Estimated by a model fitted to DFT

rhombohedral YOF, interstitial Ti (Ti_i) diffusion, net charge +4
functional: estimated r²SCAN
migration barrier: 2.19 eV